These calculated values have been blurred a little, so none is exact.

Approximate r2SCAN+rVV10 with HSE06 band edges puts the electron barrier from the lower sheet into the upper for a MgI$_2$/ZrSe$_2$ van der Waals heterostructure at about 1.83 eV.
With exchange and correlation described by approximate r2SCAN+rVV10 with HSE06 band edges, the hole barrier for the hexagonal Hf(0001)/tetragonal BaSrTi$_2$O$_6$(100) [perovskite (110)] interface (remark: this method failed a lab check: a barrier's change between two metals on one substrate) is 2.96 eV.
Within approximate HSE06, the transition level above valence band (0/-1) for O$_{i}$ in alpha-quartz silica comes to about 4.0 eV.
The approximate r2SCAN+rVV10 functional places the unrelaxed work of separation for monolayer ZrSe2 on Au(100) at 1.19 J/m².
Next is Ca$_{Ga}$–V$_{Ga}$ in β-gallium oxide (C2/m, no. 12) (remark: Ca_Ga–v_Ga(-3) may not be converged; Ca_Ga–v_Ga(-4) may not be converged; Ca_Ga–v_Ga can rearrange into a lower defect), where approximate PBE0 puts the transition level above valence band (-3/-4) at about 2.46 eV.
For reference, the approximate HSE06 binding energy (positive if they attract) (Li_Be(-1) + v_O(+1) → Li_Be–v_O(0)) for Li$_{Be}$–V$_{O}$ in wurtzite beryllium oxide (P6$_3$mc, no. 186) is about 1.07 eV.
Result for O$_{P}$–Te$_{P}$ in cubic gallium phosphide (remark: the host may rearrange around O_P–Te_P(0)), approximate HSE06 level, metastable transition level below conduction band (+1/0): about 2.32 eV.
As for an orthorhombic SrBi$_2$Ta$_2$O$_9$(100)/Ruddlesden-Popper Ca$_3$Ti$_2$O$_7$(100) junction, the valence offset (film less substrate) with approximate r2SCAN+rVV10 with HSE06 band edges comes out at about -0.3 eV.
For the segregation energy from the bulk for the Sn dopant occupying Si site 1 in layer 3 of an amorphous Ti$_{0.50}$(Si,Ge)0.50 contact to Si$_{0.5}$Ge$_{0.5}$ (1 Ge and 3 Si nearest neighbors, sample 13), the approximate r2SCAN (Ansatz, on VASP's structure, force limit: 0.01, spin orbit: False) value is 0.36 eV.
For a system consisting of La$_{Hf}$–S$_{O}$ in monoclinic hafnium oxide (remark: a level of La_Hf–S_O may be missing), the approximate HSE06 binding energy (positive if they attract) (between neutral defects) is 1.54 eV.
Entry for diffusion of the Ni$_{Rh}$-V$_{Rh}$ complex in fcc rhodium: approximate r2SCAN activation energy of diffusion = about 3.47 eV.
For a substitutional Zn impurity (Ge or Si site) at the Ge-on-Si(111) interface (2D concentration of 1.95×10¹⁴ atoms per cm²), we find the approximate r2SCAN partition energy (inside Ge less inside Si) to be about -0.96 eV.
Our approximate HSE06 with spin–orbit coupling estimate of the electron barrier from the first layer into the second for the AlAs/In$_x$Al$_{1-x}$P (x = 0.6875) heterojunction, pseudomorphic on In$_{0.6875}$Ga$_{0.3125}$P(001) is 0.1 eV.
With the approximate HSE06 functional, the segregation energy (from the interior of Si) for Be substituting for Ge or Si at the Si$_{0.75}$Ge$_{0.25}$/Si(001) heterointerface (2D concentration of 1.69×10¹⁴ atoms per cm²) (remark: the alloy is an ordered stand-in) works out to -0.30 eV.
What does approximate r2SCAN (Ansatz, on VASP's structure) give for the shift of the electron barrier of the P-on-Si defect in atomic layer 4 (site 1, next to 4 Si atoms) of the Si/amorphous Ti$_{0.33}$Si$_{0.67}$ junction, sample 3? -1.00 eV.
Note on Se in place of N at the interface of In0.25Ga0.75N on GaN(0001) (2.85×10¹⁴ per cm²): partition energy (inside In0.25Ga0.75N less inside GaN) with approximate HSE06 is -0.44 eV.
Density functional theory with approximate r2SCAN puts the solute-vacancy binding energy (positive if they attract) for diffusion of the Au$_{Cu}$-V$_{Cu}$ complex in fcc copper at 0.26 eV.
